Rough figures, taken from calculations and perturbed at random.

For Na as an interstitial at the interface of Ge on Si0.25Ge0.75(001) (1.59×10¹⁴ per cm²) (remark: the alloy is an ordered stand-in), approximate hybrid DFT (HSE06) gives the partition energy ΔE (in Ge − in Si0.25Ge0.75) as about 0.1 eV.
If you need the energy of partitioning from GaN into In0.25Ga0.75N for Cd replacing Ga or In at the interface of In0.25Ga0.75N grown on GaN(0001) (2.85×10¹⁴ cm⁻²) (remark: a nearly equal site gives another shift), approximate DFT (r2SCAN) gives about -0.3 eV.
Going by approximate hybrid DFT (HSE06), the transfer energy from bulk Si to bulk Ge for zinc occupying Ge or Si lattice sites at the interface of germanium on (110)-oriented silicon (1.59×10¹⁴ cm⁻²) should be about -1.01 eV.
Checked the approximate hybrid DFT (HSE06) energy of partitioning from GaN into In0.25Ga0.75N for Sc replacing Ga or In at the interface of In0.25Ga0.75N grown on GaN(0001) (2.85×10¹⁴ cm⁻²) (remark: a nearly equal site gives another shift) and got -0.15 eV.
For F in an interfacial interstitial site of the Ge-on-Si(110) heterostructure (1.59×10¹⁴ cm⁻²), the transfer energy from bulk Si to bulk Ge at the approximate DFT (r2SCAN) level of theory is 0.01 eV.
Note that the approximate DFT (r2SCAN) energy of partitioning from In0.5Ga0.5P into In0.5Al0.5P for Sn substituting for Al, Ga or In at the In0.5Al0.5P/In0.5Ga0.5P(001) interface (1.55×10¹⁴ cm⁻²) is about 0.03 eV.
The approximate hybrid DFT (HSE06) result for the ΔE for impurity transfer (bulk Si → bulk Si0.5Ge0.5) of indium occupying Ge or Si lattice sites at the interface of Si0.5Ge0.5 on (110)-oriented silicon (1.19×10¹⁴ cm⁻²) (remark: the alloy is an ordered stand-in) is about -0.35 eV.
For the In0.25Ga0.75As/GaAs(001) heterojunction with an interfacial Cu interstitial (1.56×10¹⁴ cm⁻²), approximate DFT (r2SCAN) gives the energy of partitioning from GaAs into In0.25Ga0.75As as about -0.28 eV.
The approximate DFT (r2SCAN) functional places the ΔE for impurity transfer (bulk Si → bulk Si0.5Ge0.5) for phosphorus occupying Ge or Si lattice sites at the interface of Si0.5Ge0.5 on (110)-oriented silicon (1.19×10¹⁴ cm⁻²) (remark: the alloy is an ordered stand-in) at about 0.0 eV.
Within approximate DFT (r2SCAN), the energy of partitioning from GaAs into Al0.25Ga0.75As for the Al0.25Ga0.75As/GaAs(001) heterojunction with an interfacial N_As defect (1.56×10¹⁴ cm⁻²) comes to about -0.32 eV.
